Task: estimate the ML-r²SCAN+rVV10 result for amorphous Si58Al17Co17B8 oxynitride with 24% N (remark: a learned potential made the glass).
Answer: formation energy -2.32 eV/atom

Q: What does ML-r²SCAN+rVV10 give for a-Se0.53In0.42Te0.05 (remark: a learned potential made the glass)?
A: The formation energy is -0.55 eV/atom.

Task: estimate the ML-r²SCAN+rVV10 result for a-Ti0.62La0.38O1.81 (remark: a learned potential made the glass).
Answer: formation energy -3.56 eV/atom

Q: What does ML-r²SCAN+rVV10 give for a-Sb0.54Te0.24Se0.16Zr0.06 (remark: a learned potential made the glass)?
A: The formation energy is -0.10 eV/atom.

Q: What does ML-r²SCAN+rVV10 give for amorphous Sr46Si41Ga13 oxide (remark: a learned potential made the glass)?
A: The formation energy is -3.07 eV/atom.

Q: What does ML-r2SCAN give for amorphous Zr83Al10Mo7 (remark: a learned potential made the glass)?
A: The formation energy is 0.03 eV/atom.

Task: estimate the ML-r²SCAN+rVV10 result for amorphous aluminum hafnium oxynitride (Al0.88Hf0.12O0.654N0.604) (remark: a learned potential made the glass).
Answer: formation energy -2.32 eV/atom

Q: What does ML-r2SCAN give for a-Si0.82Co0.18 (remark: a learned potential made the glass)?
A: The formation energy is 0.14 eV/atom.

Q: What does ML-r2SCAN give for Fe0.65B0.31Zn0.04 amorphous alloy (remark: a learned potential made the glass)?
A: The formation energy is -0.01 eV/atom.

Task: estimate the ML-r2SCAN result for Ni0.73B0.16Zr0.11 amorphous alloy (remark: a learned potential made the glass).
Answer: formation energy -0.21 eV/atom

Task: estimate the ML-r²SCAN+rVV10 result for amorphous Ge23As18Se50Te9 (remark: a learned potential made the glass).
Answer: formation energy -0.10 eV/atom

Task: estimate the ML-r²SCAN+rVV10 result for a-Al0.41Y0.4La0.19Ox (remark: a learned potential made the glass).
Answer: formation energy -3.60 eV/atom

Q: What does ML-r2SCAN give for a-Si0.42P0.34B0.24 (remark: a learned potential made the glass)?
A: The formation energy is 0.03 eV/atom.

Task: estimate the ML-r²SCAN+rVV10 result for a-N-Si (43 at.% Si, balance N, density 2.686 g/cm³) (remark: a learned potential made the glass).
Answer: formation energy -0.98 eV/atom

Q: What does ML-r²SCAN+rVV10 give for a-Hf0.4Ca0.31Si0.15Y0.14O1.62 (remark: a learned potential made the glass)?
A: The formation energy is -3.54 eV/atom.

Task: estimate the ML-r²SCAN+rVV10 result for a-C-Si (46 at.% Si, balance C, density 2.008 g/cm³) (remark: a learned potential made the glass).
Answer: formation energy 0.44 eV/atom